CoPt$_{3}$Cu$_{3}$ (space group R3m, No. 160) was studied in ML-r2SCAN, where its resistivity × MFP, worst axis equals 21 ×10⁻¹⁶ Ω m². Within ML-r²SCAN+rVV10, TaN(11$\bar{2}$0) (P$\bar{6}$m2)/trigonal SiO$_{2}$(10$\bar{1}$0) is found to have an interface dipole of -1.0 eV. Within ML-r²SCAN+rVV10 and r²SCAN, MgGa$_{2}$Re$_{3}$Te$_{5}$Se$_{5}$ (space group F$\bar{4}$3m, No. 216) is found to have an absolute value of the hydrostatic piezoelectric charge coefficient of 0.1 pC/N. Within ML-r2SCAN, La3VB4 (space group Pm) is found to have a N(E$_{F}$) including spin-orbit coupling of 0.53 per eV per atom. LiGaNi$_{6}$Os$_{2}$Ru$_{2}$ (space group Pm, No. 6) was studied in ML-PBEsol, where its maximum local magnetic moment equals 0.33 μB. HgSiSe (space group C2/m) was studied in ML-r²SCAN+rVV10, where its N(E$_{F}$) including spin-orbit coupling equals 0.09 per eV per atom. LiAl$_{5}$O$_{7}$(OH)$_{2}$ (space group P2$_{1}$/c, No. 14) was studied in ML-r2SCAN, where its estimated slope of the minimum direct gap vs. ln(V/V$_{0}$) equals -8.8 eV. Ca$_{2}$GeTe$_{3}$ (space group P$\bar{3}$m1, No. 164) was studied in ML-r²SCAN+rVV10, where its C13 equals 32 GPa. ScTaV$_{2}$O$_{6}$ (space group R3, No. 146) was studied in ML-r²SCAN+U, where its estimated band-gap deformation potential dE_g/d ln V equals 2.1 eV. PdZn deposited on O-terminated diamond(111) was studied in ML-r²SCAN with HSE06 band edges (remark: this method failed a lab check), where its p-type Schottky barrier equals 1.3 eV. HgGeSe (space group P3m1, No. 156) was studied in ML-r²SCAN and r²SCAN+rVV10, where its maximum polar LO phonon wavenumber equals 240 cm^-1. CaIrPd (space group Pnma, No. 62) was studied in ML-r2SCAN, where its lowest volume plasmon energy E$_{p}$ equals 11 eV.